Estimated by a model fitted to DFT

Task: estimate the ML-predicted r2SCAN+rVV10 result for V(110) on Bi2O3(010) (bismite structure) (remark: this method failed a lab check: a work of adhesion's change between two substrates).
Answer: work of interfacial separation per unit area 2.23 J m⁻²